Surrogate-model predictions

zinc-blende ZnS (F-43m), interstitial N next to a vacancy on the Zn sublattice; ML-estimated HSE06 (remark: shallow levels aren't counted); transition level below conduction band (+1/0) 2.68 eV
2H-AlN, nearest-neighbor pair of a Co interstitial and Ca at an Al site; surrogate HSE06 (remark: shallow levels aren't counted); transition level below conduction band (0/-1) 0.57 eV
fluorite CeO2, La on Ce's site next to interstitial Co; ML-predicted HSE06 (remark: shallow levels aren't counted); distance of the 0/-1 level below the conduction band 0.26 eV
beta-Ga2O3 (C2/m), Cu at an interstitial site as a nearest neighbour of a vacancy on the Ga sublattice; ML-HSE06 (remark: shallow levels aren't counted); energy of the +1/0 transition below the conduction band bottom 3.03 eV
monoclinic HfO2 (P21/c), substitutional Na on the Hf site with Fe at an interstitial site as its nearest neighbour; surrogate HSE06 (remark: shallow levels aren't counted); E_C − ε(-1/-2) 2.42 eV
4H-SiC (P63mc), In at a site normally held by C and a single S atom replacing C on neighbouring sites; estimated HSE06 (remark: shallow levels aren't counted); ε(+2/+1) measured down from the conduction band edge 2.29 eV
alpha-GaN, As_N-F_i pair; ML-HSE06 (remark: shallow levels aren't counted); E_C − ε(+2/+1) 2.59 eV
zinc-blende SiGe, first-neighbour pair formed by Pt occupying one Ge site and the Mg_Ge substitutional defect, an ordered alloy; surrogate HSE06 (remark: shallow levels aren't counted); +1/0 thermodynamic level below the CBM 1.09 eV
InGaZnO4 (P2/m), Be on Zn's site next to a vacancy of O, an ordered alloy; ML-predicted HSE06 (remark: shallow levels aren't counted); distance of the +2/0 level below the conduction band 0.17 eV
zinc-blende GaSb (F-43m), nearest-neighbour configuration of a single Sc atom replacing Ga and Ba substituting for Ga; surrogate HSE06 (remark: shallow levels aren't counted); 0/-1 thermodynamic level below the CBM 0.72 eV
zinc-blende InP, N_P-Sn_In complex; ML-estimated HSE06 (remark: shallow levels aren't counted); charge transition level (0/-1) below the conduction band minimum 0.02 eV
monoclinic ZrO2 (P21/c), Ge-on-Zr substitution with substitutional B on the Zr site as its nearest neighbour; ML-HSE06 (remark: shallow levels aren't counted); depth of the +2/+1 level below the CBM 4.7 eV
diamond cubic Si (Fd-3m), Au-on-Si substitution and Al substituting for Si on neighbouring sites; surrogate HSE06 (remark: shallow levels aren't counted); transition level below conduction band (+1/0) 1.01 eV
ZB GaAs, N_As-F_i pair; ML-estimated HSE06 (remark: shallow levels aren't counted); charge transition level (+1/-1) below the conduction band minimum 1.03 eV
rutile SnO2, nearest-neighbor pair of a N atom occupying an O site and Ca replacing a Sn atom; estimated HSE06 (remark: shallow levels aren't counted); charge transition level (+2/+1) below the conduction band minimum 1.56 eV
α-quartz SiO2 (P3221), nearest-neighbour configuration of a single N atom replacing O and the Si monovacancy; ML-estimated HSE06 (remark: shallow levels aren't counted); +1/0 transition level relative to the CBM (downward) 4.93 eV